ZrCoAu2 (P4/nmm, tetragonal) / ML-DFT (r2SCAN) / formation energy from the elements -0.4 eV/atom
AlInH40C16N2O2 (P-1, triclinic) / ML-r²SCAN+rVV10 / hole mass 10 m_e
Fm-3m HoTe(100) on P-62m NaO(10-10) / ML-r²SCAN+rVV10 with HSE06 band edges (remark: this method failed a lab check; 4f levels left out) / barrier height Φ_Bn 0.9 eV
Hg0.375Cd0.625S/Hg0.0625Cd0.375Mg0.5625S on InP(001) / ML-HSE06 with spin–orbit coupling (remark: this method failed a lab check) / barrier height for electrons going from Hg0.375Cd0.625S to Hg0.0625Cd0.375Mg0.5625S 1.0 eV